Surrogate-model predictions

Task: estimate the ML-estimated r2SCAN+rVV10 result for silver aluminum telluride (101) deposited on ruthenium monosilicide (110).
Answer: work of separation W_sep 1.18 J/m²

Q: What does ML-estimated r2SCAN+rVV10 give for manganese(II) fluoride (100) deposited on silver metagermanate (011)?
A: The work of separation W_sep is 0.73 J/m².

Q: What does ML-estimated r2SCAN+rVV10 give for Nb₄AlC₃(0001) deposited on molybdenum(100)?
A: The work of separation W_sep is 4.63 J/m².

Q: What does ML-estimated r2SCAN+rVV10 give for titanium dioxide (112) [I4₁/amd] deposited on iron diarsenide (010)?
A: The work of separation W_sep is 1.26 J/m².

Task: estimate the ML-estimated r2SCAN+rVV10 result for yttrium dodecaboride (100) deposited on PdCu₃(100).
Answer: work of separation W_sep 3.54 J/m²

Task: estimate the ML-estimated r2SCAN+rVV10 result for Co₂FeAl(100) deposited on LaPt₂(111).
Answer: work of separation W_sep 3.41 J/m²

Task: estimate the ML-estimated r2SCAN+rVV10 result for HoHg(111) deposited on tungsten diboride (0001).
Answer: work of separation W_sep 3.59 J/m²

Task: estimate the ML-estimated r2SCAN+rVV10 result for Fm-3m NdSe(100) on Pm-3m BaSnO3(110) (remark: this method failed a lab check: work of separation).
Answer: work of separation W_sep 2.24 J/m²

Task: estimate the ML-estimated r2SCAN+rVV10 result for Im-3m Li(110) on Fm-3m MnO(100) (remark: this method failed a lab check: work of separation).
Answer: work of separation W_sep 1.37 J/m²

Task: estimate the ML-estimated r2SCAN+rVV10 result for zirconium monogermanide (110) deposited on nickel subsulfide (011̄2).
Answer: work of separation W_sep 3.1 J/m²

Task: estimate the ML-estimated r2SCAN+rVV10 result for NbIr(101) deposited on tin(110).
Answer: work of separation W_sep 2.49 J/m²

Q: What does ML-estimated r2SCAN+rVV10 give for Ta-terminated tantalum diboride (0001) (aluminium diboride structure) with a platinum(111) overlayer (remark: this method has passed no lab check, and failed one on pairs that react)?
A: The work of separation W_sep is 6.02 J/m².

Task: estimate the ML-estimated r2SCAN+rVV10 result for Ti₃O(0001) deposited on tantalum digermanide (0001).
Answer: work of separation W_sep 4.84 J/m²

Q: What does ML-estimated r2SCAN+rVV10 give for Ibam V6Si5(011) on Pbam Bi2Al4O9(010) (remark: this method failed a lab check: work of separation)?
A: The work of separation W_sep is 1.06 J/m².

Q: What does ML-estimated r2SCAN+rVV10 give for Co₂MnGa(111) deposited on lithium sulfide (111) (remark: this method failed a lab check: work of separation)?
A: The work of separation W_sep is 1.58 J/m².

Q: What does ML-estimated r2SCAN+rVV10 give for AlInN₂(100) [wurtzite (11-20)] deposited on potassium hexafluorosilicate (110)?
A: The work of separation W_sep is 0.5 J/m².

Q: What does ML-estimated r2SCAN+rVV10 give for ruthenium(0001) deposited on aluminum phosphide (111)A (remark: this method failed a lab check: work of separation)?
A: The work of separation W_sep is 2.82 J/m².

Q: What does ML-estimated r2SCAN+rVV10 give for titanium nickel tin (110) deposited on calcium hydride bromide (001)?
A: The work of separation W_sep is 0.27 J/m².

Task: estimate the ML-estimated r2SCAN+rVV10 result for LaMg(110) deposited on SrHg(111).
Answer: work of separation W_sep 1.36 J/m²

Task: estimate the ML-estimated r2SCAN+rVV10 result for Cmcm Pd3S(001) on P21/c La2SiO5(100) (remark: this method failed a lab check: work of separation).
Answer: work of separation W_sep 1.1 J/m²

Q: What does ML-estimated r2SCAN+rVV10 give for LaPd₃(111) deposited on lithium sulfide (111) (remark: this method failed a lab check: work of separation)?
A: The work of separation W_sep is 0.85 J/m².

Task: estimate the ML-estimated r2SCAN+rVV10 result for chromium(100) deposited on praseodymium(0001).
Answer: work of separation W_sep 2.31 J/m²

Task: estimate the ML-estimated r2SCAN+rVV10 result for nickel disilicide (110) deposited on niobium arsenide (103).
Answer: work of separation W_sep 1.74 J/m²

Task: estimate the ML-estimated r2SCAN+rVV10 result for nickel monosilicide (210) (MnP structure) with a calcium(111) overlayer (remark: this method has passed no lab check, and failed one on pairs that react).
Answer: work of separation W_sep 2.6 J/m²

Q: What does ML-estimated r2SCAN+rVV10 give for Pt₂Te₃(0001) deposited on Pt₃Te₄(0001)?
A: The work of separation W_sep is 0.55 J/m².

Q: What does ML-estimated r2SCAN+rVV10 give for Ir₄Si₅(101̄) deposited on Pt₂Ge₃(100)?
A: The work of separation W_sep is 3.01 J/m².

Task: estimate the ML-estimated r2SCAN+rVV10 result for P63/mmc RhTe(10-11) on R-3m RbDyO2(10-14) (remark: this method failed a lab check: work of separation).
Answer: work of separation W_sep 0.81 J/m²

Q: What does ML-estimated r2SCAN+rVV10 give for tristrontium silicate (100) deposited on potassium tetrachloroplatinate (201)?
A: The work of separation W_sep is 0.67 J/m².

Q: What does ML-estimated r2SCAN+rVV10 give for niobium phosphide (103) deposited on tungsten mononitride (101̄0)?
A: The work of separation W_sep is 1.21 J/m².

Task: estimate the ML-estimated r2SCAN+rVV10 result for NdGa₂(0001) deposited on Ti₃O(0001).
Answer: work of separation W_sep 3.08 J/m²

Q: What does ML-estimated r2SCAN+rVV10 give for copper(110) deposited on lead(II) oxide (100) (remark: this method failed a lab check: work of separation)?
A: The work of separation W_sep is 0.89 J/m².

Task: estimate the ML-estimated r2SCAN+rVV10 result for zinc(0001) deposited on HfMo₂(110).
Answer: work of separation W_sep 3.35 J/m²